Machine-learning estimates, not calculations

When tetragonal MgF2(100) on xenotime TbPO4(100) is calculated with surrogate r2SCAN+rVV10, the W_sep is 0.8 J/m2.

When orthorhombic NbB(010) on hexagonal V2AlC(0001) is calculated with surrogate r2SCAN+rVV10, the W_sep is 4.8 J/m2.

We ran surrogate r2SCAN+rVV10 on Au(001) on YOF(0001) (rhombohedral oxyfluoride structure) (remark: this method failed a lab check: a work of adhesion's change between two substrates) and found that its W_sep is 0.5 J/m2.

We ran surrogate r2SCAN+rVV10 on Pm-3m SrTl(100) on P-3m1 CaMg2Sb2(0001) (remark: this method failed a lab check: work of separation) and found that its W_sep is 1 J/m2.

When B2 VTc(111) on ferroelectric orthorhombic ZrO2(100) is calculated with surrogate r2SCAN+rVV10 (remark: this method failed a lab check: work of separation), the W_sep is 2.6 J/m2.

When cubic CsBr(110) on perovskite SrBiO3(011) is calculated with surrogate r2SCAN+rVV10, the W_sep is 0.4 J/m2.

When Cmmm Ta5B6(010) on Fm-3m Rb2TeCl6(100) is calculated with surrogate r2SCAN+rVV10 (remark: this method failed a lab check: work of separation), the W_sep is 0.4 J/m2.

When I4/mmm Rb2HgO2(001) on Fm-3m K2Te(111) is calculated with surrogate r2SCAN+rVV10, the W_sep is 0.3 J/m2.

We ran surrogate r2SCAN+rVV10 on rhombohedral Ni3S2(01-12) on bcc V(110) and found that its W_sep is 4.1 J/m2.

When cubic RbI(110) on monoclinic HfS3(001) is calculated with surrogate r2SCAN+rVV10, the W_sep is 0.3 J/m2.

When I4/mcm Zr2Si(001) on F-43m BP(110) is calculated with surrogate r2SCAN+rVV10 (remark: this method failed a lab check: work of separation), the W_sep is 3.4 J/m2.

We ran surrogate r2SCAN+rVV10 on cubic RbCaF3(100) on cubic MgTe2(100) and found that its W_sep is 0.4 J/m2.

When Fm-3m Al(100) on I4/mcm W2B(211) is calculated with surrogate r2SCAN+rVV10, the W_sep is 3.8 J/m2.

When orthorhombic CaSO4(100) on InSe(0001) [P63/mmc] is calculated with surrogate r2SCAN+rVV10, the W_sep is 0.2 J/m2.

When cubic ScAl3(100) on rhombohedral RbHoS2(0001) is calculated with surrogate r2SCAN+rVV10 (remark: this method failed a lab check: work of separation), the W_sep is 0.3 J/m2.

When orthorhombic Cr3C2(001) on cubic CoAl(110) is calculated with surrogate r2SCAN+rVV10, the W_sep is 4.2 J/m2.